Source of all values: a machine-learned model estimating the named method's output, not calculations or measurements. Some random noise has been added.

Result for an extra Mn atom between lattice sites placed at the NbH2-on-Si (110) interface (remark: an idealized interface), ML-predicted DFT (r2SCAN) level, dopant segregation energy: -1.8 eV.
If you need the binding energy of the complex (positive means attraction) for neutral defects for the Re–S complex (Re_Be–S_O) in wurtzite beryllium monoxide (P6_3mc), ML-predicted hybrid DFT (HSE06) gives about 0.6 eV.
The ML-predicted hybrid DFT (HSE06) data give the binding energy (neutral pair from neutral constituents, positive = bound) for a Mg–S defect pair (Mg$_{Ti}$–S$_{O}$) in anatase O$_{2}$Ti as 0.67 eV.
Our ML-predicted hybrid DFT (HSE06) estimate of the full dissociation energy (cost of separating the cluster into a vacancy and individual dopants, all neutral) for a vacant site bordered by one Si and two Zn in substitutional positions in Ge is 1.65 eV.
As for a W–Cu defect pair (Wᵢ–Cu_{Si}) in zinc blende SiGe (chemically ordered alloy), the Eb for neutral pair from neutral constituents (> 0 is attractive) with ML-predicted hybrid DFT (HSE06) comes out at 2.35 eV.
Modelling Al substituting for Si in the interfacial region of Sc5Si3/Si (111) (remark: an idealized interface) with ML-predicted DFT (r2SCAN), one finds that the bulk-to-interface segregation energy is about -0.80 eV.
In ML-predicted hybrid DFT (HSE06), the binding energy (positive if they attract) (between neutral defects) associated with a vacancy of Al next to Hf on La's site in rhombohedral LaAlO3 (R-3c) is about 4.4 eV.
This section concerns interstitial Fe next to interstitial Hf in diamond cubic Si (Fd-3m), whose binding energy Eb (positive means attraction) for neutral pair from neutral constituents in ML-predicted hybrid DFT (HSE06) is 1.5 eV.
The segregation energy that ML-predicted DFT (r2SCAN) assigns to one Cu atom in an interstitial position in the interfacial region of Ca (fcc)/Si (100) (remark: an idealized interface) is about -1.8 eV.
We report the ML-predicted DFT (r2SCAN) segregation energy for the Mo3Ga/Si (100) heterointerface hosting an extra H atom between lattice sites (remark: an idealized interface) as -1.2 eV.
The ML-predicted DFT (r2SCAN) value of the interface segregation energy for the Sb/Si (100) interface with substitutional P on the Si site (remark: an idealized interface) is -0.4 eV.
When a film of Mo (110) on TaN-ended Ta2N (10-11) with N at a dose of 4.9e14 cm^-2 at the interface (remark: not checked against measurements) is treated with ML-predicted DFT (r2SCAN), the film-substrate work of separation (including relaxation, with the impurity remaining on the surface where it is more stable) is 2.84 J/m^2.
With exchange and correlation described by ML-predicted r²SCAN+rVV10, the interfacial work of separation (both surfaces relaxed, impurity retained by the one that binds it more strongly) for the Pd (111)-on-MgAl2O4 (001) interface carrying a sheet density of 5.4e14 F atoms per cm² (remark: this method failed a lab check: a work of adhesion's change between two substrates) is 1.1 J/m^2.
The ML-predicted hybrid DFT (HSE06) value of the interstitial trapping energy (energy before capture minus energy after, neutral charge states throughout) for the Li interstitial trapped by the vacancy-dopant cluster Si3V in α-germanium is 1.5 eV.
In this work, the binding energy E_b (positive = bound) for neutral defects for the complex formed by Li in an interstitial position and vanadium substituting for Ca in Ca1 F2 (Fm-3m, no. 225) at the ML-predicted hybrid DFT (HSE06) level is about 0.94 eV.
The short answer is that the ML-predicted r²SCAN+rVV10 work of separation (relaxed separated slabs minus the joined interface, per unit area, with the impurity on its preferred side) for Cu3Au (111) on Ni2Si (101) with O at a coverage of 0.38 ML between them (remark: this method has passed no lab check, and failed one on pairs that react) is 2.0 J/m^2.
